# Properties predicted by machine learning for possibly hypothetical materials

PdRa2O3 (Immm), (110) facet by ML-r²SCAN+rVV10 -> E_vac − E_VBM 3.24 eV
HfSnMg2O6 (P21/c), (10-1) facet by ML-DFT-r2SCAN -> E_vac − E_VBM 6.31 eV
As2Se2S (C2/m), (111) facet by ML-r²SCAN+rVV10 -> E_vac − E_VBM 5.32 eV
Cd3Si2Sn6TeO15 (P-1), (010) facet by ML-DFT-r2SCAN -> E_vac − E_VBM 5.45 eV
Al2GaCoO6 (P2/c), (010) facet by ML-DFT-r2SCAN -> E_vac − E_VBM 6.52 eV
Ga2La4O9 (C2/c), (31-1) facet by ML-DFT-r2SCAN -> E_vac − E_VBM 5.28 eV
Mg2Cs7H11 (I4/mmm), (001) facet by ML-r²SCAN+rVV10 -> E_vac − E_VBM 3.15 eV
Zn2InNbN4 (Pc), (101) surface by ML-DFT-r2SCAN -> E_vac − E_VBM 5.28 eV
Pb2As2S5 (P-3m1), (0001) facet by ML-r²SCAN+rVV10 -> E_vac − E_VBM 6.03 eV
Rb2Pd3Se4 (Fmmm), (001) surface by ML-DFT-r2SCAN -> E_vac − E_VBM 3.72 eV
Ni9O14 (P-1), (01-3) facet by ML-DFT-r2SCAN -> E_vac − E_VBM 6.10 eV
K4In3Al(SeO4)8 (C2/m), (20-1) surface by ML-DFT-r2SCAN -> E_vac − E_VBM 7.04 eV
RuBi2Se4 (R-3m), (0001) facet by ML-r²SCAN+rVV10 -> E_vac − E_VBM 5.24 eV
Cs7In14GaSb21As15 (Pc), (010) surface by ML-DFT-r2SCAN -> E_vac − E_VBM 3.83 eV
CdIn2SnP4 (I-42m), (111) surface by ML-r²SCAN+rVV10 -> E_vac − E_VBM 5.25 eV
GaMg2LaO5 (P1), (100) facet by ML-r²SCAN+rVV10 -> E_vac − E_VBM 5.74 eV
LaAlN2 (P212121), (102) surface by ML-r²SCAN+rVV10 -> E_vac − E_VBM 3.24 eV
CdTmTlTe3 (F-43m), (110) facet by ML-r²SCAN+rVV10 (remark: 4f levels left out) -> E_vac − E_VBM 5.10 eV
RuCo2Ba3O9 (Cm), (10-1) facet by ML-DFT-r2SCAN -> E_vac − E_VBM 4.20 eV
NiSb2O6 (P-31m), (0001) surface by ML-DFT-r2SCAN -> E_vac − E_VBM 7.16 eV
BeB2S4 (P42/m), (120) facet by ML-r²SCAN+rVV10 -> E_vac − E_VBM 6.18 eV
K6LiCs2P3 (Pmmn), (011) facet by ML-DFT-r2SCAN -> E_vac − E_VBM 1.70 eV
KNdBr4 (P4/nbm), (111) facet by ML-r²SCAN+rVV10 (remark: 4f levels left out) -> E_vac − E_VBM 6.87 eV
ZrBa4S6 (R-3c), (01-12) facet by ML-r²SCAN+rVV10 -> E_vac − E_VBM 3.44 eV